Machine-learning estimates, not calculations

4H-SiC (P63mc), complex of Bi on the Si site and F replacing a C atom by ML-predicted HSE06 → binding energy of the neutral pair 3.12 eV